Surrogate-model predictions

| Crystal | Case | Method | Remark | Transition level above valence band (-3/-4) [eV] |
|---|---|---|---|---|
| monoclinic HfO2 | W on Hf's site next to interstitial Ni | surrogate HSE06 | shallow levels aren't counted | 5.64 |